Surrogate-model predictions

formula, functional, remark, result
hexagonal Ru(0001)/C15 ZrW2(100) interface, ML-r2SCAN+rVV10, -, work of separation per unit area 5.1 J/m²
Pm-3m PaIr3(110) on Pbam Bi2Al4O9(010), ML-r2SCAN+rVV10, this method failed a lab check: work of separation, work of separation per unit area 2.1 J/m²
monoclinic TaTe2(20-1)/aragonite-type LaBO3(011) interface, ML-r2SCAN+rVV10, this method failed a lab check: work of separation, work of separation per unit area 0.4 J/m²
P63/mmc AlTi4N3(0001) on Pmmn RuB2(100), ML-r2SCAN+rVV10, -, work of separation per unit area 4.9 J/m²
hcp Os(10-11)/trigonal AlPO4(0001) interface, ML-r2SCAN+rVV10, this method failed a lab check: work of separation, work of separation per unit area 1.7 J/m²
hexagonal Hf(10-10)/tetragonal WB(001) interface, ML-r2SCAN+rVV10, -, work of separation per unit area 4.9 J/m²
tetragonal Ti5Se4(110)/cubic ZrIr3(100) interface, ML-r2SCAN+rVV10, -, work of separation per unit area 2.7 J/m²
bcc Cs(110)/cubic La2Hf2O7(110) interface, ML-r2SCAN+rVV10, this method failed a lab check: work of separation, work of separation per unit area 0.4 J/m²
MAX-phase Zr2InN(0001)/hexagonal LaGa2(10-11) interface, ML-r2SCAN+rVV10, -, work of separation per unit area 2.8 J/m²
fcc Pb(111)/rhombohedral NaScO2(0001) interface, ML-r2SCAN+rVV10, this method failed a lab check: work of separation, work of separation per unit area 0.5 J/m²
hexagonal Ni3N(0001)/cubic MgPd(110) interface, ML-r2SCAN+rVV10, -, work of separation per unit area 3.5 J/m²
Pm-3m NbRh3(100) on I41md NbAs(103), ML-r2SCAN+rVV10, -, work of separation per unit area 3.4 J/m²
Fm-3m Pt(110) on Fm-3m CoSi2(111), ML-r2SCAN+rVV10, -, work of separation per unit area 4.4 J/m²
cubic LaRh2(110)/cubic Nb3Sn(110) interface, ML-r2SCAN+rVV10, -, work of separation per unit area 5.4 J/m²
tetragonal ZrAl3(001)/tetragonal Pt3Ge(101) interface, ML-r2SCAN+rVV10, -, work of separation per unit area 4.1 J/m²
tetragonal ZnSnAs2(110)/cubic ZnSe(110) interface, ML-r2SCAN+rVV10, -, work of separation per unit area 1.2 J/m²
β-Mo2N(001)/rhombohedral Y2C(0001) interface, ML-r2SCAN+rVV10, -, work of separation per unit area 2.9 J/m²
cubic ZrO2(111)/rhombohedral B6P(01-12) interface, ML-r2SCAN+rVV10, -, work of separation per unit area 1.9 J/m²
TiAl(101) on BaF2(111) (fluorite structure), ML-r2SCAN+rVV10, this method failed a lab check: a work of adhesion's change between two substrates, interface separation energy 0.7 J/m²
hexagonal NbSe2(0001)/SnSe(100) [Pnma] interface, ML-r2SCAN+rVV10, this method failed a lab check: work of separation, work of separation per unit area 0.5 J/m²
perovskite NdScO3(001)/tetragonal ZnSnP2(110) interface, ML-r2SCAN+rVV10, -, work of separation per unit area 1.3 J/m²
orthorhombic K2PtS2(011)/orthorhombic Rb2PtS2(011) interface, ML-r2SCAN+rVV10, -, work of separation per unit area 0.8 J/m²
cubic YPt3(110)/L12 ThRh3(110) interface, ML-r2SCAN+rVV10, -, work of separation per unit area 4.9 J/m²
orthorhombic RuP2(010)/monoclinic Nb2O5(100) interface, ML-r2SCAN+rVV10, -, work of separation per unit area 1.3 J/m²
rhombohedral KNdTe2(10-11)/cubic MgS(100) interface, ML-r2SCAN+rVV10, -, work of separation per unit area 0.2 J/m²
tetragonal Ti5Si4(101)/cubic PbTe(110) interface, ML-r2SCAN+rVV10, this method failed a lab check: work of separation, work of separation per unit area 1.5 J/m²
P63/mmc Ti2InN(0001) on P63/mcm Sc5Ge3(10-10), ML-r2SCAN+rVV10, -, work of separation per unit area 3.8 J/m²
tetragonal Sn(110)/orthorhombic CuTe(001) interface, ML-r2SCAN+rVV10, -, work of separation per unit area 0.5 J/m²
Cmcm CaTi2O4(001) on I4/mmm La2BiO2(101), ML-r2SCAN+rVV10, -, work of separation per unit area 1.2 J/m²
α-SrTa2O6(100)/rhombohedral MnTiO3(01-12) interface, ML-r2SCAN+rVV10, -, work of separation per unit area 1.3 J/m²
hexagonal Ta4AlC3(0001)/bcc Nb(111) interface, ML-r2SCAN+rVV10, -, work of separation per unit area 4.1 J/m²
Ce(001)/VN(110), ML-r2SCAN+rVV10, "this method has passed no lab check, and failed one on pairs that react", interface separation energy 3.7 J/m²